Calculated results with some random noise added

With approximate HSE06, we obtain for Mg on the Si site paired with substitutional O on the C sublattice in 4H-SiC a binding energy of the neutral pair of 6.84 eV.
With approximate HSE06, we obtain for a single C atom replacing O paired with one Cu atom in an interstitial position at nearest-neighbour distance in sapphire (Al2O3) (remark: a level of C_O–Cu_i may be missing) a ε(0/-1) − E_V of 4.79 eV.
Calculations on substitutional Lu on the Hf site next to the Ti-on-Hf substitution in monoclinic HfO2 with approximate HSE06 yield a defect-pair binding energy for Lu_Hf(-1) + Ti_Hf(0) → Lu_Hf–Ti_Hf(-1) of -0.05 eV.